Estimates for ideal, clean interfaces

Compound, Functional, Work of separation per unit area [J/m^2]
R3̄m BaNiF₆ (101̄0) with a P4₁2₁2 SiO₂ (001) overlayer, ML-r²SCAN+rVV10, 1.46
P6̄m2 TaN (101̄0) with a P3̄m1 PtTe₂ (0001) overlayer, ML-r²SCAN+rVV10, 0.57